Approximate values from a learned model (not simulated directly).

ML-r2SCAN+rVV10 run on amorphous Si49Sn25Sr13B13 oxynitride with 24% N (remark: a learned potential made the glass) finished: per-atom formation energy = -2.21 eV/atom
ML-DFT-r2SCAN run on P0.75B0.25 glass (remark: a learned potential made the glass) finished: per-atom formation energy = -0.08 eV/atom
ML-r2SCAN+rVV10 run on amorphous Ge16Te76Se8 (remark: a learned potential made the glass) finished: per-atom formation energy = 0.06 eV/atom
ML-r2SCAN+rVV10 run on amorphous Ga54Ti37Ge9 oxide (remark: a learned potential made the glass) finished: per-atom formation energy = -2.49 eV/atom
ML-r2SCAN+rVV10 run on a-La28Ca5Si11Sb56 (remark: a learned potential made the glass) finished: per-atom formation energy = -0.61 eV/atom
ML-DFT-r2SCAN run on non-crystalline W0.68Al0.06B0.26 (remark: a learned potential made the glass) finished: per-atom formation energy = 0.13 eV/atom
ML-r2SCAN+rVV10 run on amorphous P83N17 at 2.615 g/cm³ (remark: a learned potential made the glass) finished: per-atom formation energy = 0.01 eV/atom
ML-r2SCAN+rVV10 run on B0.62Si0.23Sc0.15O1.615 glass (remark: a learned potential made the glass) finished: per-atom formation energy = -2.81 eV/atom
ML-r2SCAN+rVV10 run on Al0.32Ca0.32Si0.2Ge0.16O1.52 glass (remark: a learned potential made the glass) finished: per-atom formation energy = -2.97 eV/atom
ML-r2SCAN+rVV10 run on Ta0.79Y0.13Al0.08O2.29 glass (remark: a learned potential made the glass) finished: per-atom formation energy = -3.14 eV/atom
ML-r2SCAN+rVV10 run on ZrLaOxNy glass (Zr:La = 93:7, O:N = 85:15) (remark: a learned potential made the glass) finished: per-atom formation energy = -3.35 eV/atom
ML-DFT-r2SCAN run on non-crystalline Hf0.49Ga0.39Ti0.12 (remark: a learned potential made the glass) finished: per-atom formation energy = -0.26 eV/atom
ML-r2SCAN+rVV10 run on amorphous 78.8ZrO2·21.2Al2O3 (remark: a learned potential made the glass) finished: per-atom formation energy = -3.52 eV/atom
ML-r2SCAN+rVV10 run on amorphous As13Sr7Se61S19 (remark: a learned potential made the glass) finished: per-atom formation energy = -0.11 eV/atom
ML-r2SCAN+rVV10 run on amorphous 73.1SiO2·13.8P2O5·6Na2O·7.2BaO (remark: a learned potential made the glass) finished: per-atom formation energy = -2.80 eV/atom
ML-r2SCAN+rVV10 run on Ta0.87W0.13O2.565 glass (remark: a learned potential made the glass) finished: per-atom formation energy = -2.91 eV/atom
ML-r2SCAN+rVV10 run on Hf0.43Si0.35Al0.22O1.89 glass (remark: a learned potential made the glass) finished: per-atom formation energy = -3.32 eV/atom
ML-r2SCAN+rVV10 run on AlZrYHfOxNy glass (Al:Zr:Y:Hf = 43:30:19:8, O:N = 55:45) (remark: a learned potential made the glass) finished: per-atom formation energy = -2.58 eV/atom
ML-r2SCAN+rVV10 run on amorphous Te63P37 oxide (remark: a learned potential made the glass) finished: per-atom formation energy = -1.54 eV/atom
ML-r2SCAN+rVV10 run on Sr0.52Ta0.39Y0.06Al0.03O1.63 glass (remark: a learned potential made the glass) finished: per-atom formation energy = -3.29 eV/atom
ML-r2SCAN+rVV10 run on Ta0.42Sr0.31Hf0.27O1.9 glass (remark: a learned potential made the glass) finished: per-atom formation energy = -3.36 eV/atom
ML-r2SCAN+rVV10 run on amorphous K55La45 oxide (remark: a learned potential made the glass) finished: per-atom formation energy = -2.73 eV/atom
ML-r2SCAN+rVV10 run on Si0.49B0.29Nb0.22O1.965 glass (remark: a learned potential made the glass) finished: per-atom formation energy = -2.81 eV/atom
ML-r2SCAN+rVV10 run on La0.84Y0.16O1.5 glass (remark: a learned potential made the glass) finished: per-atom formation energy = -3.67 eV/atom